Estimates for ideal, clean interfaces

P63/mmc Ti2InN(0001) on Pnnm Pd2B(110) | ML-predicted r2SCAN+rVV10 | work of separation 4.06 J/m²
MoB2(10−14) (rhombohedral MoB2 structure)/Mo(110) interface | ML-predicted r2SCAN+rVV10 (remark: this method has passed no lab check, and failed one on pairs that react) | work of separation 4.39 J/m²
B13C2(0001) [R-3m]/TaO2(101) [P4_2/mnm] | ML-predicted r2SCAN+rVV10 | work of separation 3.63 J/m²
Cs2HgO2(001) [I4/mmm]/NaI(100) [Fm-3m] | ML-predicted r2SCAN+rVV10 | work of separation 0.22 J/m²
I4/mmm SrGa4(101) on I-42d AgAlTe2(110) | ML-predicted r2SCAN+rVV10 (remark: this method failed a lab check: work of separation) | work of separation 1.04 J/m²
Ti2O(0001) [P-3m1]/Bi2OS2(001) [P4/nmm] | ML-predicted r2SCAN+rVV10 (remark: this method failed a lab check: work of separation) | work of separation 3.5 J/m²
InSe(0001) [P6_3/mmc]/BiPO4(0001) [P3_121] | ML-predicted r2SCAN+rVV10 | work of separation 0.27 J/m²
CoSi(100) [P2_13]/LiGa(100) [Fd-3m] | ML-predicted r2SCAN+rVV10 | work of separation 2.43 J/m²
Ti2AlC(0001) [P6_3/mmc]/BaI2(100) [Pnma] | ML-predicted r2SCAN+rVV10 (remark: this method failed a lab check: work of separation) | work of separation 1.07 J/m²
TbMg(100) [Pm-3m]/Sr3Sn2O7(100) [Cmcm] | ML-predicted r2SCAN+rVV10 (remark: this method failed a lab check: work of separation) | work of separation 1.64 J/m²
YSi2(11-20) [P6/mmm]/CaAgP(10-10) [P-62m] | ML-predicted r2SCAN+rVV10 (remark: this method failed a lab check: work of separation) | work of separation 1.95 J/m²
V3Sb(100) [Pm-3n]/TaAs2(10-1) [C2/m] | ML-predicted r2SCAN+rVV10 | work of separation 2.58 J/m²
Cu(111) [Fm-3m]/BaI2(001) [Pnma] | ML-predicted r2SCAN+rVV10 (remark: this method failed a lab check: work of separation) | work of separation 0.66 J/m²
NbIr(110) [P4/mmm]/Ir(111) [Fm-3m] | ML-predicted r2SCAN+rVV10 | work of separation 5.8 J/m²
AlSb(110) [F-43m]/SiB3(010) [Imma] | ML-predicted r2SCAN+rVV10 | work of separation 1.74 J/m²
HoTl(110) [Pm-3m]/Bi2Te3(0001) [R-3m] | ML-predicted r2SCAN+rVV10 (remark: this method failed a lab check: work of separation) | work of separation 1.12 J/m²
ScNi2(111) [Fd-3m]/Ge(100) [Fd-3m] | ML-predicted r2SCAN+rVV10 (remark: this method failed a lab check: work of separation) | work of separation 2.72 J/m²
NbN(10-10) [P-6m2]/Na(110) [Im-3m] | ML-predicted r2SCAN+rVV10 | work of separation 1.38 J/m²
Zr(10-11) [P6_3/mmc]/TaS2(0001) [P6_3/mmc] | ML-predicted r2SCAN+rVV10 | work of separation 3.99 J/m²
BaPd(010) [Cmcm]/MgTe(10-10) [P6_3mc] | ML-predicted r2SCAN+rVV10 (remark: this method failed a lab check: work of separation) | work of separation 1 J/m²
Ni2B(112) (CuAl2 structure)/Y(0001) interface | ML-predicted r2SCAN+rVV10 (remark: this method has passed no lab check, and failed one on pairs that react) | work of separation 4.05 J/m²
Bi(0001) [R-3m]/InSe(0001) [R3m] | ML-predicted r2SCAN+rVV10 (remark: this method failed a lab check: work of separation) | work of separation 0.26 J/m²
P213 PdGa(110) on P63/mmc Nb2GaC(10-10) | ML-predicted r2SCAN+rVV10 | work of separation 2.27 J/m²
TaC(100) [Fm-3m]/HfSe2(0001) [P-3m1] | ML-predicted r2SCAN+rVV10 (remark: this method failed a lab check: work of separation) | work of separation 0.87 J/m²
Pt(111) [Fm-3m]/BaHBr(001) [P4/nmm] | ML-predicted r2SCAN+rVV10 (remark: this method failed a lab check: work of separation) | work of separation 0.78 J/m²
NaLuS2(0001) [R-3m]/Cu2ZnGeSe4(101) [I-42m] | ML-predicted r2SCAN+rVV10 | work of separation 0.43 J/m²
CoAl(110) on V-ended SrVO3(001) (cubic perovskite structure) | ML-predicted r2SCAN+rVV10 (remark: this method has passed no lab check, and failed one on pairs that react) | work of separation 1.64 J/m²
Nb3Sn(110) [Pm-3n]/Ca(110) [Fm-3m] | ML-predicted r2SCAN+rVV10 | work of separation 2.27 J/m²
LuPd(100) [Pm-3m]/Nb3Te4(10-10) [P6_3/m] | ML-predicted r2SCAN+rVV10 | work of separation 1.98 J/m²
Y5Ge3(0001) [P6_3/mcm]/TiRu(111) [Pm-3m] | ML-predicted r2SCAN+rVV10 | work of separation 3.46 J/m²
Pnnm PtGe2(010) on I4mm BaSrTi2O6(110) [perovskite (100)] | ML-predicted r2SCAN+rVV10 (remark: this method failed a lab check: work of separation) | work of separation 1.11 J/m²
Ca(111) on SrVO3(110) (cubic perovskite structure) | ML-predicted r2SCAN+rVV10 (remark: this method has passed no lab check, and failed one on pairs that react) | work of separation 1.94 J/m²